Approximate values from a learned model for materials that may not exist (not simulated directly)

We ran ML-r²SCAN+rVV10 on monolayer ZrS2 on Cu(111) and found that its Wad (unrelaxed) is 1.16 J/m2.
When monolayer SnS2 on 1T-TaS2 is calculated with ML-r²SCAN+rVV10, the Wad (unrelaxed) is 0.23 J/m2.
We ran ML-r²SCAN+rVV10 on monolayer BiOBr on As(01-12) and found that its Wad (unrelaxed) is 0.27 J/m2.
We ran ML-r²SCAN+rVV10 on the silver(111)–monolayer molybdenum diselenide interface and found that its Wad (unrelaxed) is 0.71 J/m2.
We ran ML-r²SCAN+rVV10 on the tungsten disilicide (110)–monolayer bismuth selenide interface and found that its Wad (unrelaxed) is 1.46 J/m2.
When the nickel(100)–monolayer platinum ditelluride interface is calculated with ML-r²SCAN+rVV10, the Wad (unrelaxed) is 1.89 J/m2.
We ran ML-r²SCAN+rVV10 on monolayer h-BN on Ru(11-20) and found that its Wad (unrelaxed) is 1.19 J/m2.
We ran ML-r²SCAN+rVV10 on monolayer HfS2 on NiSi2(110) and found that its Wad (unrelaxed) is 0.36 J/m2.
We ran ML-r²SCAN+rVV10 on the Pt₃Sn(111)–monolayer gallium(II) sulfide interface and found that its Wad (unrelaxed) is 0.42 J/m2.
When monolayer MoSe2 on Sc(0001) is calculated with ML-r²SCAN+rVV10, the Wad (unrelaxed) is 2.19 J/m2.
When the Ta₂Se–monolayer bismuth oxychloride interface is calculated with ML-r²SCAN+rVV10, the Wad (unrelaxed) is 0.26 J/m2.
When monolayer GaS on ZrN(100) is calculated with ML-r²SCAN+rVV10, the Wad (unrelaxed) is 1.45 J/m2.
When the palladium(100)–monolayer tin monosulfide interface is calculated with ML-r²SCAN+rVV10, the Wad (unrelaxed) is 2.48 J/m2.
We ran ML-r²SCAN+rVV10 on monolayer SnSe on Au(100) and found that its Wad (unrelaxed) is 1.02 J/m2.
When the vanadium(110)–monolayer α-In₂Se₃ (tetrahedral indium down) interface is calculated with ML-r²SCAN+rVV10, the Wad (unrelaxed) is 5.72 J/m2.
We ran ML-r²SCAN+rVV10 on the niobium carbide (100)–monolayer molybdenum ditelluride interface and found that its Wad (unrelaxed) is 0.74 J/m2.